Neural-network predictions for possibly hypothetical materials (not simulated directly).

tetragonal Ag2CuUTe4 in No. 111, (201)-oriented surface, from the bulk band edges
functional: ML-HSE06
ionization potential: 5.24 eV

trigonal Yb2Ga17 in No. 143
functional: ML-r2SCAN
plasma frequency: 3.63 eV

orthorhombic indium(III) phosphate in No. 31, carriers: both
functional: ML-HSE06 with spin-orbit coupling where it matters, averaged at 300 K, over all directions
mean hole mass in HSE06: 2.61 mₑ

tetragonal BaAu2O2 in No. 139, (102)-oriented surface
functional: an ML model of the study of adsorption in HSE06+D4 (starting from r2SCAN's structures)
adsorption energy of OH by HSE06+D4: 0.81 eV

largely disordered ReSr gate on a-ZrO2
functional: ML-r2SCAN
remark: a learned potential made the glass
unrelaxed work of separation: 3.55 J/m²

GaAs0.25Sb0.75/In0.75Al0.25As on In0.75Al0.25As(001)
functional: ML-HSE06 + spin-orbit coupling
remark: this method failed a lab check
electron barrier from the first layer into the second: -0.38 eV

monoclinic aluminium fluoride in No. 12, (011)-oriented surface
functional: ML-r2SCAN
surface energy: 0.82 J/m²

C(111) (Fd-3m) with a MoSi2(001) (I4/mmm) overlayer
functional: ML-r2SCAN+rVV10
remark: this method failed a lab check
work of separation: 5.17 J/m²

cubic Hf3Zn2Br in No. 213, (110)-oriented surface
functional: ML-PBEsol
surface energy: 1.38 J/m²

Yb3Si5(10-10) (P-62m) with a K(100) (Im-3m) overlayer
functional: ML-r2SCAN+rVV10
remark: this method failed a lab check
work of separation: 0.92 J/m²

a-Zn0.41Sn0.38Ga0.17In0.04O1.485
functional: ML-r2SCAN
remark: a learned potential made the glass
static dielectric constant: 14.2

Pb2RuIrO7 in Imma, (103) surface
functional: ML-r2SCAN
surface energy: 1.04 J/m²

a-Ga0.76Ta0.24O1.74
functional: ML-HSE06
remark: a learned potential made the glass
predicted gap with tail states: 4.57 eV

Ti3Hf gate on a-HfO2
functional: ML-r2SCAN
remark: a learned potential made the glass
unrelaxed work of separation: 4.13 J/m²

trigonal Nd18Sc2Fe9O7 in No. 156
functional: ML-r2SCAN
shear modulus: 34.4 GPa

monoclinic La4Y4MgCd3S16 in No. 3
functional: ML-DD-r2SCANH with spin-orbit coupling
predicted band gap: 2.92 eV